According to ML-DD-RSH-CAM, the Zr(Pr) defect in Pr2(HPO3)3·H2O (P21/c, No. 14) (remark: further charges may be stable; 4f levels left out) has a (0/+1) charge transition level above the VBM of 6.41 eV.

According to ML-r²SCAN with HSE06 band edges, Cr on Al's site in Al2(CN2)3 (R-3c) (remark: further charges may be stable) has a (0/+1) charge transition level above the VBM of 0.60 eV.

At the ML-HSE06 hybrid DFT level, Pd on Mg's site in RbMgF3 (P63/mmc) (remark: further charges may be stable) shows a (0/+1) charge transition level above the VBM of 2.86 eV.

According to ML-HSE06 hybrid DFT, the O(i) defect in bixbyite gadolinia (remark: further charges may be stable) has a (0/+1) charge transition level above the VBM of 0.57 eV.

At the ML-r²SCAN with HSE06 band edges level, the O(i) defect in As4ON6 (Pnnm, No. 58) (remark: further charges may be stable) shows a (0/+1) charge transition level above the VBM of 1.20 eV.

According to ML-r²SCAN with HSE06 band edges, Zr on La's site in LaNbO4 (I41/a) (remark: further charges may be stable) has a (0/+1) charge transition level above the VBM of 4.62 eV.

At the ML-r²SCAN with HSE06 band edges level, the La(H) defect in C20H24BrNO3 (P1, No. 1) (remark: further charges may be stable) shows a (0/+1) charge transition level above the VBM of 2.59 eV.

According to ML-r²SCAN with HSE06 band edges, the Y(Ba) defect in barium platinum oxide (Ba5Pt2O9) (P321, No. 150) (remark: further charges may be stable) has a (0/+1) charge transition level above the VBM of 2.32 eV.